Calculated results with some random noise added

compound & space group & case & theory & remark & result \\
\hline
CdTe & F-43m & arsenic migration by the interstitial mechanism, zinc-blende, charge -1 & approximate HSE06 & - & hopping barrier for long-range diffusion (in all three dimensions) 0.7 eV \\
SiC & P63mc & sulfur migration by the interstitial mechanism, 4H, charge +2, unpaired electrons: 2 & approximate HSE06 & The search reached its limit of time before it had tried every likely hop, so a lower path is likelier than usual; In r2SCAN, with 0 unpaired electrons, a form that isn't compact lies up to 1.0 eV below the one that the barrier counts from; In r2SCAN, in the spin of this record, a form with the displaced host atom further from the guest, or the host further rearranged, lies up to 0.4 eV below the lowest compact form; If the spin changes on the way, to 0 unpaired electrons, the barrier in r2SCAN could be as low as 2.37 eV; If the spin changes on the way, to 0 unpaired electrons, the barrier in HSE06 could be as low as 2.30 eV & migration energy (within the (0 0 1) plane) 3.32 eV \\